## NdNi4Si2 (Pm-3m)
ML-DFT (r2SCAN) results
enthalpy of formation: -0.6 eV/atom

## monoclinic Ba2Ti3Se8 (C2/m)
ML-r2SCAN+rVV10 results
enthalpy of formation: -1.6 eV/atom

## rhombohedral ThBi3 (R-3m)
ML-r2SCAN+rVV10 results
enthalpy of formation: -0.4 eV/atom

## monoclinic Pt3Bi2S2 (C2/m)
ML-DFT (r2SCAN) results
enthalpy of formation: -0.3 eV/atom